This document contains no calculations or measurements, only machine-learned estimates of what each named method would give. Some random noise has been added.

The predicted segregation energy (minimum dopant energy over interface sites minus its energy within the semiconductor) for La4Rh3 on Si(111) with Sb occupying one Si site at the interface (remark: an idealized interface), using ML-r2SCAN, is -1.4 eV.
The short answer is that the ML-HSE06 binding energy for an extra Al atom between lattice sites in the first coordination shell of one O atom in an interstitial position in monoclinic HfO2 (remark: all defects neutral) is 4.8 eV.
Here the impurity-modified work of separation for a film of Ru(0001) on baddeleyite-type HfO2(111) with 0.12 ML of N at the interface (remark: this method failed a lab check: a work of adhesion's change between two substrates) is given by ML-r2SCAN+rVV10 as about 1.3 J/m2.
For a single Mn interstitial sitting between the WGe2 film and the Si(001) surface (remark: an idealized interface), we find the ML-r2SCAN interfacial dopant segregation energy to be about -1.4 eV.
